Within ML-r²SCAN+rVV10, a neutral Te vacancy in trigonal V₂HgTe₄ in No. 164 (Te-rich regime) is found to have a defect formation enthalpy ΔHf of 1.65 eV.
Within ML-DFT (r2SCAN), a neutral Zn vacancy in Sc3Ag2Zn9 in Immm (Zn-rich) is found to have a defect formation enthalpy ΔHf of 1.11 eV.
A neutral S vacancy in cubic In₆Ti₃Te₄S₈ in No. 215 (S-rich regime) was studied in ML-DFT (r2SCAN), where its defect formation enthalpy ΔHf equals 2.62 eV.
Within ML-DFT (r2SCAN), a neutral P vacancy in BeSiP2 in I-42d (P-rich) is found to have a defect formation enthalpy ΔHf of 3.67 eV.
A neutral As vacancy in MgAl4SiAs6 in P-421m (As-rich) was studied in ML-DFT (r2SCAN), where its defect formation enthalpy ΔHf equals 3.78 eV.
Within ML-r²SCAN+rVV10, a neutral Cd vacancy in Cd4Te3Se in P-43m (Cd-rich) is found to have a defect formation enthalpy ΔHf of 2.89 eV.
Within ML-DFT (r2SCAN), a neutral Si vacancy in monoclinic Si₂Te in No. 13 (Si-rich regime) is found to have a defect formation enthalpy ΔHf of 1.29 eV.
A neutral N vacancy in triclinic AlLi₈Si₂IN₆ in No. 2 (N-rich regime) was studied in ML-DFT (r2SCAN), where its defect formation enthalpy ΔHf equals 4.69 eV.
Within ML-DFT (r2SCAN), a neutral Pd vacancy in PdSbO4 in P21/c (Pd-rich) is found to have a defect formation enthalpy ΔHf of 3.68 eV.
Within ML-r²SCAN+rVV10, a neutral Cd vacancy in CdAlBiTe in R3m (Cd-rich) is found to have a defect formation enthalpy ΔHf of 1.54 eV.
A neutral Lu vacancy in monoclinic RuLuO₄ in No. 14 (Lu-rich regime) was studied in ML-DFT (r2SCAN), where its defect formation enthalpy ΔHf equals 12.35 eV.
A neutral Ir vacancy in Fe4Ir3Al in Pmmm (Ir-rich) was studied in ML-DFT (r2SCAN), where its defect formation enthalpy ΔHf equals 1.67 eV.
A neutral In vacancy in rhombohedral In₂Ni₉Zr in No. 166 (In-rich regime) was studied in ML-DFT (r2SCAN), where its defect formation enthalpy ΔHf equals 2.15 eV.
A neutral Au vacancy in rhombohedral Ir₃Au₃S₈ in No. 166 (Au-rich regime) was studied in ML-DFT (r2SCAN), where its defect formation enthalpy ΔHf equals 0.77 eV.
Within ML-DFT (r2SCAN), a neutral Pt vacancy in LaYMg9Al2Pt2 in P1 (Pt-rich) is found to have a defect formation enthalpy ΔHf of 3.46 eV.
Within ML-DFT (r2SCAN), a neutral Al vacancy in triclinic HfAl₂O₅ in No. 2 (Al-rich regime) is found to have a defect formation enthalpy ΔHf of 12.15 eV.